# Machine-learning estimates (not calculations)

R-3m Ti5Al2C3(0001) on Pmn21 Cu2MgSiS4(110) was studied in ML-r²SCAN+rVV10 with HSE06 band edges (remark: this method failed a lab check), where its n-type SBH equals 1.42 eV. amorphous B44Hf23Ta22Nb11 oxide was studied in ML-r²SCAN with HSE06's shift (remark: a learned potential made the glass; this method failed a lab check), where its predicted band gap energy by the Tauc method equals 4.66 eV. Within ML-r2SCAN meta-GGA, a neutral missing strontium atom in Sr₄MgO₅ (space group I4/m, tetragonal) (μ_Sr at the Sr-rich limit) is found to have a defect formation enthalpy ΔHf of 7.43 eV. the HfO₂/Ni₃Mg interface was studied in ML-r2SCAN meta-GGA (remark: a learned potential made the glass; this method failed a lab check), where its metal gate effective work function equals 3.75 eV. Within ML-r2SCAN meta-GGA, Ir4In3 (space group Fm-3m) is found to have a predicted bandgap energy of 0.00 eV. Hf₅N₂(201) (space group C2/c, monoclinic) was studied in ML-r²SCAN+rVV10, where its vacuum work function equals 3.61 eV. Within ML-r²SCAN+rVV10 with HSE06 band edges, a Pt(001)/InTaO₄(010) (wolframite type) stack is found to have an n-type SBH of 2.30 eV. CaLa₂RuO₆ (space group P2₁/c, monoclinic) was studied in ML-r2SCAN meta-GGA, where its bulk modulus B0 equals 143 GPa. RbLiAlHF₄ (space group P4/mmm, tetragonal) was studied in ML-r2SCAN meta-GGA, where its static dielectric constant κ equals 7.2. The chlorine interstitial in gudmundite (FeSbS) (Δμ at the growth limit of lowest defect ΔHf) was studied in ML-r²SCAN with HSE06 band edges (remark: further charges may be stable), where its midgap formation energy equals 2.86 eV. Within an ML model of a dielectric-dependent hybrid + SOC, the β-(AlₓGa₁₋ₓ)₂O₃ (x = 0.625)–β-(AlₓIn₁₋ₓ)₂O₃ (x = 0.75) heterointerface, pseudomorphic on β-Al₁.₂₅Ga₀.₇₅O₃(010) (remark: this method failed a lab check) is found to have a conduction band offset Ec(second layer) − Ec(first layer) of -0.66 eV. Ag and Y on each other's sites in SrAg2Y2 (space group I4/mmm) (charge: 0) was studied in ML-r2SCAN meta-GGA, where its site-exchange energy for two neighboring atoms equals 1.49 eV. Within ML-r²SCAN+rVV10, a LiCoO₂(10-14) (R-3m)/Ir₃Si₄(100) (Pnma) junction (remark: this method failed a lab check) is found to have an ideal work of separation (W_sep) of 2.57 J/m^2. the SrGeO₃–KTaO₃ heterointerface, pseudomorphic on AgNbO₃(001) was studied in an ML model of a dielectric-dependent hybrid + SOC (remark: this method failed a lab check), where its conduction band offset Ec(second layer) − Ec(first layer) equals 1.24 eV. BaNiUS₃ (space group P-1, triclinic) was studied in ML-HSE06 hybrid DFT, where its predicted bandgap energy equals 0.85 eV. ScCo₂Pt (space group I4/mmm, tetragonal) was studied in ML-r2SCAN meta-GGA, where its formation energy equals -0.45 eV/atom. Within ML-r2SCAN meta-GGA, ThScZn₂ (space group Fm-3m, cubic) is found to have a formation energy of -0.27 eV/atom. Zr₄GeP(100) (space group P4/mcc, tetragonal) was studied in ML-r2SCAN meta-GGA, where its vacuum work function equals 3.76 eV. Within ML-r2SCAN meta-GGA, the interface between NbRh and AlP(001) is found to have an energy per unit interface area of 0.52 J/m^2. Within ML-DD-RSH-CAM, lanthanum substituting for calcium in CaZnO₂ (space group Pna2₁, orthorhombic) (remark: further charges may be stable) is found to have a donor level (+/0) above Ev of 5.51 eV. AlGa3Bi2Te2 (space group Imm2) was studied in ML-r2SCAN meta-GGA, where its bulk modulus B0 equals 36.8 GPa. Within ML-r2SCAN meta-GGA, Sr2SiS4 (space group Fd-3m) is found to have an ε_elec from r2SCAN of 4.62. Within ML-r2SCAN meta-GGA, amorphous SiO2/HfO2 with an oxide layer of 50% Mo and 50% Yb (remark: a learned potential made the glass; this method failed a lab check; the HfO2 is largely crystalline) is found to have a shift in threshold voltage of -0.122 V. Within ML-r²SCAN+U, the (20-1) surface of copper pyrovanadate (Cu₂V₂O₇) (space group P2₁/c, monoclinic) (from the bulk band edges) is found to have an IP of 7.63 eV.